Output of a DFT surrogate for possibly hypothetical materials (not calculations):

Q: What does ML-r2SCAN+rVV10 give for Hf0.4Ge0.25As0.21P0.14 glass (remark: a learned potential made the glass)?
A: The density is 9.32 g/cm³.

Q: What does ML-r2SCAN give for TiFe2Ga on InGaP2(110)?
A: The interface energy is 0.60 J/m².

Task: estimate the ML-r2SCAN result for a dilute Mo solute in W in Im-3m.
Answer: heat of solution from its element -0.11 eV

Q: What does ML-r2SCAN give for CaCo2SiP in I4mm?
A: The shear modulus is 91 GPa.

Q: What does ML-r2SCAN+rVV10 give for orthorhombic CuTe (001) on a cubic Sr3BiN (110) substrate (remark: this method failed a lab check)?
A: The work of separation is 0.72 J/m².

Q: What does ML-r2SCAN+rVV10 give for Mg5Al2Te8 in I-4m2, no. 119 (remark: without LO-TO splitting)?
A: The top optical phonon is 354 cm⁻¹.

Task: estimate the ML-HSE06 result for a (103)-oriented K2HfI2Br4 surface in I4/mmm, no. 139 (from the bulk band edges).
Answer: ionization potential 6.79 eV

Task: estimate the ML-r2SCAN result for a (101)-oriented Ba2CaZn2As2I4 surface in I4/mmm, no. 139.
Answer: ionization potential 4.55 eV

Q: What does ML-HSE06 give for Ge0.2Si0.14Se0.66 glass (remark: a learned potential made the glass)?
A: The predicted gap without tail states is 2.41 eV.

Task: estimate the ML-r2SCAN result for a (010)-oriented Na2Pd3Sn5 surface in Ibam, no. 72.
Answer: surface energy 0.61 J/m²

Task: estimate the ML-r2SCAN result for a (01-18)-oriented NaNbO3 surface in R-3c, no. 167.
Answer: ionization potential 6.65 eV

Task: estimate the ML-r2SCAN with hybrid band edges result for a-DyTaO4 on a GaN substrate (remark: a learned potential made the glass; this method failed a lab check; 4f levels left out).
Answer: electron barrier 1.61 eV